Values estimated by a neural network for possibly hypothetical materials (not simulated directly):

With ML-r2SCAN, we obtain for LaMg4 (Immm) an enthalpy of formation of -0.06 eV per atom.
Calculations on AgNi<sub>2</sub>Se<sub>4</sub> (Fd-3m) with ML-r2SCAN yield an enthalpy of formation of -0.27 eV per atom.
With ML-r2SCAN+rVV10, we obtain for K<sub>5</sub>Na<sub>3</sub>Cl<sub>8</sub> (R-3m) an enthalpy of formation of -2.22 eV per atom.
With ML-r2SCAN, we obtain for HfZr<sub>6</sub>MnSe<sub>8</sub>S (C2/m) an enthalpy of formation of -1.48 eV per atom.